# A fitted model's guesses for possibly hypothetical materials

ML-r2SCAN meta-GGA gives RbVS3 (Pnma) a bulk over shear modulus of 2.1.